Note: every value here is a machine-learned estimate of the named method's result; none was calculated or measured. Some random noise has been added.

If ML-estimated HSE06 is used for the 1NN complex of the La-on-Si substitution with substitutional Zr on the Si site in silicon (remark: all defects neutral), the resulting pairwise binding energy is about 2.6 eV.
For silicon containing the O interstitial attached to a single InV defect (remark: all defects neutral), ML-estimated HSE06 gives the interstitial-to-cluster binding energy as about 1.6 eV.
Question: For an extra vanadium atom between lattice sites held at a vacancy with four N on neighbouring lattice sites in Si, what is the interstitial binding energy (relative to the existing neutral cluster and a distant neutral interstitial, positive if bound) in ML-estimated HSE06? Answer: -0.2 eV.
Within the ML-estimated HSE06 approximation, the pairing energy (isolated neutral defects minus neutral pair, positive if bound) for the first-neighbour pair formed by a substitutional Cl atom and substitutional W on the Si site in silicon takes the value 2.2 eV.
ML-estimated HSE06 predicts the stepwise interstitial binding energy for one Cr atom in an interstitial position added to a vacancy whose nearest neighbours include three Sb in Ge (remark: all defects neutral) to be 1.62 eV.
Note that the ML-estimated HSE06 defect-defect binding energy for B at a site normally held by Ge in the first coordination shell of a single Sn atom replacing Ge in germanium (remark: all defects neutral) is about 0.11 eV.
